Machine-learning estimates, not calculations

Nb(110) on top of Y2SiO5(−111) was studied in ML-estimated r2SCAN+rVV10 (remark: this method failed a lab check: a work of adhesion's change between two substrates), where its work of separation W_sep equals 1.5 J/m2.
Within ML-estimated r2SCAN+rVV10, P6_3/mmc PtSb(10-10) on Pnma PdGe(101) is found to have a work of separation W_sep of 1.6 J/m2.
Within ML-estimated r2SCAN+rVV10, Fm-3m ScSb(100) on Pm-3m ErMg(100) is found to have a work of separation W_sep of 1.9 J/m2.
Cd(0001) on NaF(110) (rock salt structure) was studied in ML-estimated r2SCAN+rVV10 (remark: this method failed a lab check: a work of adhesion's change between two substrates), where its work of separation W_sep equals 0.5 J/m2.
Within ML-estimated r2SCAN+rVV10, I4_1/amd Sn(100) on P6_3/mmc GaS(0001) (remark: this method failed a lab check: work of separation) is found to have a work of separation W_sep of 0.3 J/m2.
Fddd TiSi2(111) on P-3m1 BaMg2Sb2(10-11) was studied in ML-estimated r2SCAN+rVV10 (remark: this method failed a lab check: work of separation), where its work of separation W_sep equals 1 J/m2.
Within ML-estimated r2SCAN+rVV10, P-3m1 Ta2C(01-11) on P6_3/mmc Sr(0001) is found to have a work of separation W_sep of 1.8 J/m2.
R-3m Bi(01-12) on P-3m1 La2O2S(0001) was studied in ML-estimated r2SCAN+rVV10 (remark: this method failed a lab check: work of separation), where its work of separation W_sep equals 0.4 J/m2.
Within ML-estimated r2SCAN+rVV10, R-3 SbI3(0001) on R-3m Ca2AsI(0001) is found to have a work of separation W_sep of 0.2 J/m2.
Within ML-estimated r2SCAN+rVV10, P63/mmc NiSb(10-11) on P6/mmm NbB2(11-20) is found to have a work of separation W_sep of 3.5 J/m2.
Pm-3n Nb3Au(110) on Fm-3m DyH2(110) was studied in ML-estimated r2SCAN+rVV10, where its work of separation W_sep equals 2.5 J/m2.
P4/mmm FePt(001) on P-6m2 NbN(10-12) was studied in ML-estimated r2SCAN+rVV10, where its work of separation W_sep equals 4 J/m2.